Task: estimate the ML-r2SCAN+rVV10 with HSE06 band edges result for the Ag(001)–ZnAl$_{2}$O$_{4}$(001) interface.
Answer: Schottky barrier height for electrons 2.33 eV

Task: estimate the ML-DFT-r2SCAN result for the trigonal InRbSiO$_{4}$ (0001) surface in #159 (from the bulk band edges).
Answer: VBM depth below vacuum 5.27 eV

Q: What does ML-DFT-HSE06 give for monoclinic Be$_{2}$Sm$_{2}$SiO$_{7}$ in #4?
A: The optical permittivity ε$_{opt}$ is 3.35.

Task: estimate the ML-DFT-PBEsol result for the tetragonal Cu$_{3}$RhSr$_{2}$Sb$_{4}$ (001) surface in #115.
Answer: electron work function 4.00 eV

Task: estimate the ML-DFT-r2SCAN result for (Sc,Eu)O$_{x}$-inserted amorphous SiO$_{2}$/HfO$_{2}$ (inserted cations: 75% Sc, 25% Eu) (remark: a learned potential made the glass; this method failed a lab check; the HfO2 is largely crystalline).
Answer: gate threshold voltage shift -0.186 V

Q: What does ML-r2SCAN+rVV10 with HSE06 band edges give for a K$_{2}$Pt(111)/Dy$_{2}$O$_{3}$(110) stack (remark: 4f levels left out)?
A: The ΔE$_{v}$ (K$_{2}$Pt relative to Dy$_{2}$O$_{3}$) is 1.94 eV.

Q: What does ML-DFT-HSE06 give for the tetragonal ordered ZnS$_{0.2}$Se$_{0.8}$ (100) surface in #119 (from the bulk band edges)?
A: The VBM depth below vacuum is 6.34 eV.

Task: estimate the ML-r2SCAN+U result for La2V3(MgO4)6 in P1.
Answer: electron band mass 30 m_e